Approximate values from a learned model (not calculations):

Calculations on the Ag_Y + Y_Ag antisite pair in tetragonal AgYSe₂ (No. 122) (charge: 0) with ML-r²SCAN+rVV10 yield an antisite pair formation energy (nearby sites) of 1.15 eV.

Calculations on Dion–Jacobson layered perovskite CsBiNb₂O₇ with ML-r2SCAN yield an αV/3 at 300 K of 10.3 ppm/°C.

With ML-r2SCAN, we obtain for amorphous silicon tantalum oxide (Si₀.₉₄Ta₀.₀₆O₂.₀₃) (remark: a learned potential made the glass) a static relative permittivity εr of 4.12.

Calculations on monoclinic Tm₂Sc₄Ag₃Ge₃Ru₃ (No. 12) with ML-r2SCAN yield an elastic shear modulus of 49 GPa.